Approximate values: calculated results with some random noise added.

Estimated valence band lineup (AlP measured from LiO) for an AlP(110) [F-43m]/LiO(11-20) [P63/mmc] stack (approximate r2SCAN+rVV10 with HSE06 band edges): about 1.79 eV.
We report the approximate r²SCAN energy of the highest saddle point for an impurity jump for vacancy-assisted diffusion of substitutional Cl on O sites in SnO (stannous oxide) (P4/nmm, #129, tetragonal, charge state +1) as about 0.2 eV.
[approximate r²SCAN] The charge-state transition level (1−/2−) referenced to the VBM for F on O's site next to a vacancy of Al in θ-Al2O3 (C2/m) is 0.94 eV.
Estimated charge-state transition level (1+/1−) referenced to the VBM for the (H_i + v_In) complex in InGaZnO4 (indium gallium zinc oxide) (P2/m, #10, ordered mixed crystal) (remark: the host may rearrange around v_In–H_i(+1)) (approximate r²SCAN): 0.6 eV.
For a Σ27(115) grain boundary in Ir with B in hole 1 and S for its roomy atom and Si for its tight atom, approximate LDA (VASP, on a learned potential's structure, mesh ang: 32) gives the E_seg per defect as about -1.61 eV.
The approximate HSE data give the binding energy (positive means attraction) for E_F at midgap for the (In_Hf + Ca_Hf) complex in monoclinic hafnium dioxide as about -0.09 eV.
